Estimates, from a fitted model

# ML-estimated band gap [eV]; ML-estimated electronic dielectric constant; ML-estimated low-frequency dielectric constant
K3SnHI8: 1.48 4.0 7.9
K2ZnSn1.4Ge0.6Se6: 1.96 5.3 9.4
KYMgSe3: 3.01 4.8 10.8
Ba2AsSe4: 1.75 5.9 13.8
C9.27Rh0.73H6O6: 2.79 2.9 3.77
Ba2Mo3O8: 0.73 6.2 15.9
Ag2H12Si3S3Br2O6: 4.33 3.1 5.9
Er4Ti(SO)4: 0.97 6.0 24.9
Li2ZnSiS4: 3.96 4.4 7.4
Sc7Br10: 0.90 6.1 9.9
Cs2Ta2P2S11: 2.24 4.9 11.4
Fe2Os2O7: 0.74 11 19.1
TiTe2.4Os0.6O8: 2.02 5.1 31.9
InCuSiSe4: 1.95 7.1 10.5
LuFe0.4Mn1.6O4: 1.49 4.8 16.5
Sm4ScGaO9: 5.01 3.9 16.0
Zn3Co2Bi2Mo2O15: 2.12 4.7 17.4
CsHgSb0.2As0.8Se3 [No. 63]: 1.78 6.4 14.8
Li2MnBr4: 4.52 3.3 8.2
Dy(BiO2)3: 2.68 5.5 33.9
C4SeN4 [P212121]: 4.00 3.1 3.74
Cs4Fe0.6Hg0.4O3: 1.73 3.6 10.2
BaTi(PS4)2: 1.85 5.5 12.8
BaIn4Se7: 2.08 6.5 14.0
BaLi2GeO4: 5.62 3.1 9.8
Cu0.46Ag0.04GeBi1.75S4: 1.10 11 35.3
Al0.84Ga0.16P: 2.47 7.6 9.9
Rb0.98Cs0.02F: 10.13 1.9 6.2
Cs2Si2Pd [No. 63]: 1.57 7.3 12.1
ErSbO4: 4.27 3.8 13.3
CrGd2Br2O11: 3.00 3.8 10.2
RbB3P2S10: 3.45 4.3 6.9